{"compound": "trigonal TaV2C2As2", "space_group": "P-3m1, #164", "method": "ML-DFT-r2SCAN", "estimated band gap [eV]": 0.00}
{"compound": "tetragonal V2Fe3Al(110) slab", "space_group": "P4/mmm, #123", "method": "an ML model of the study of adsorption in HSE06+D4 (starting from r2SCAN's structures)", "adsorption energy of H by HSE06+D4 [eV]": -1.07}
{"compound": "rhombohedral AsNa2AlO6", "space_group": "R3, #146", "method": "ML-DFT-r2SCAN", "estimated band gap [eV]": 3.80}
{"compound": "orthorhombic Nb3Rh7(201) slab", "space_group": "Cmmm, #65", "method": "an ML model of the study of adsorption in HSE06+D4 (starting from r2SCAN's structures)", "adsorption energy of CO by HSE06+D4 [eV]": -2.40}
{"compound": "trigonal CsGdW2O8", "space_group": "P-3m1, #164", "system": "substitutional Sn on the Gd site", "method": "ML-DFT-HSE06", "remark": "further charges may be stable", "transition level above valence band (0/-1) [eV]": 4.12}
{"compound": "LiTaO3", "space_group": "R-3", "system": "Pr on Li's site, in the growth that favours it most", "method": "ML-r2SCAN with HSE06 band edges", "remark": "further charges may be stable", "formation energy with Fermi level in mid gap [eV]": -1.41}
{"compound": "trigonal SiTi3S6(10-10) slab", "space_group": "P-31c, #163", "method": "ML-DFT-r2SCAN", "work function [eV]": 4.95}
{"compound": "cubic Ta2Cu6Bi12PtO28(110) slab", "space_group": "I23, #197", "system": "from the bulk band edges", "method": "ML-DFT-r2SCAN", "ionization potential [eV]": 4.63}
{"compound": "monoclinic MgAg5Au5", "space_group": "C2/m, #12", "method": "ML-DFT-r2SCAN", "plasma frequency [eV]": 7.13}
{"compound": "trigonal ScPo2(11-20) slab", "space_group": "P-3m1, #164", "method": "ML-DFT-r2SCAN", "surface energy [J/m²]": 0.29}
{"compound": "monolayer HfS2 on In(001)", "method": "ML-r2SCAN+rVV10", "unrelaxed work of separation [J/m²]": 0.45}
{"compound": "rhombohedral CaLaPS(0001) slab", "space_group": "R3m, #160", "method": "ML-r2SCAN+rVV10", "surface energy [J/m²]": 1.19}
{"compound": "amorphous Sb26Al74", "method": "ML-r2SCAN+rVV10", "remark": "a learned potential made the glass", "density [g/cm³]": 4.28}
{"compound": "Na4As4O8N4H4·2H2O", "space_group": "C2/c", "method": "ML-DFT-r2SCAN", "hole mass [m_e]": 12.0}
{"compound": "amorphous Si41Al37Y22 oxide", "method": "ML-r2SCAN+rVV10", "remark": "a learned potential made the glass", "formation energy [eV/atom]": -3.25}
{"compound": "rhombohedral MgIr2Zn6(10-10) slab", "space_group": "R-3m, #166", "method": "ML-DFT-r2SCAN", "work function [eV]": 4.09}
{"compound": "orthorhombic Ra2ZnSe3", "space_group": "Cmc2_1, #36", "method": "ML-r2SCANh", "remark": "without LO-TO splitting", "highest zone-center phonon frequency [cm⁻¹]": 201}
{"compound": "Rh2Pd3Te3", "space_group": "R-3", "method": "ML-DFT-r2SCAN", "estimated band gap [eV]": 0.00}
{"compound": "I4/mmm SrO2(001) on P63/mmc InGaO3(10-12)", "method": "ML-r2SCAN+rVV10 with HSE06 band edges", "valence offset (film less substrate) [eV]": 1.67}
{"compound": "triclinic C16H16INO2S", "space_group": "P-1, #2", "method": "ML-r2SCAN+rVV10", "hole mass [m_e]": 9.4}
{"compound": "tetragonal Ga2Te5", "space_group": "I4/m, #87", "system": "substitutional N on the Te site", "method": "ML-r2SCAN+rVV10 with HSE06 band edges", "remark": "further charges may be stable", "transition level above valence band (0/-1) [eV]": 0.04}
{"compound": "amorphous Zn93B7 oxide", "method": "ML-r2SCAN+rVV10", "remark": "a learned potential made the glass", "Young's modulus [GPa]": 84}
{"compound": "tetragonal Mn13Te12S12", "space_group": "P4_12_12, #92", "method": "ML-DFT-HSE06", "estimated band gap [eV]": 0.00}
{"compound": "CdS(000-1) covered by Hf2Ga3", "method": "ML-DFT-r2SCAN", "interface energy [J/m²]": -0.07}
{"compound": "cubic IrPS", "space_group": "P2_13, #198", "system": "substitutional H on the S site", "method": "ML-DFT-HSE06", "remark": "further charges may be stable", "transition level above valence band (0/-1) [eV]": 1.64}
{"compound": "triclinic Cs6K2Ge14SbP31", "space_group": "P-1, #2", "method": "ML-r2SCAN+rVV10", "mean electron effective mass [electron masses]": 0.94}
{"compound": "amorphous Al38Hf36La26 oxynitride with 49% N", "method": "ML-DFT-r2SCAN", "remark": "a learned potential made the glass", "static dielectric constant": 19.4}
{"compound": "monoclinic Ir4GaAs3(011) slab", "space_group": "Pm, #6", "method": "ML-RPBE", "adsorption energy of S by RPBE [eV]": -0.67}
{"compound": "monoclinic La4In3", "space_group": "C2/c, #15", "method": "ML-DFT-r2SCAN", "estimated band gap [eV]": 0.00}
{"compound": "Si(100) covered by MgB2", "method": "ML-r2SCAN with HSE06 band edges", "remark": "this method failed a lab check", "electron barrier [eV]": 0.42}
{"compound": "orthorhombic Sc4Al2C3O3", "space_group": "Amm2, #38", "method": "ML-DFT-r2SCAN", "bulk modulus [GPa]": 175}
{"compound": "amorphous Zr82Ge18 oxide", "method": "ML-r2SCAN+rVV10", "remark": "a learned potential made the glass", "formation energy [eV/atom]": -3.32}